Estimated by a model fitted to DFT

estimated HSE06 run on ordered Hf0.5Zr0.5O2 in Pc, no. 7, Mg–Zn complex (Mg_Zr–Zn_Zr), ordered alloy (remark: shallow levels aren't counted) finished: transition level below conduction band (-1/-2) = 4.17 eV